Estimated by a model fitted to DFT

compound  method  remark  work of separation [J/m²]
rhombohedral NaTmS2(10-14) on an orthorhombic SrHfO3(010) substrate  ML-estimated r2SCAN+rVV10  -  1.62
cubic NbO(100) on a cubic CaSe(100) substrate  ML-estimated r2SCAN+rVV10  this method failed a lab check: work of separation  1.36
Pm-3m Ni3Si(100) on Fd-3m NdMg2(110)  ML-estimated r2SCAN+rVV10  -  3.36
orthorhombic Ag2SeO4(001) on a 4H SiC(0001)A substrate  ML-estimated r2SCAN+rVV10  -  3.77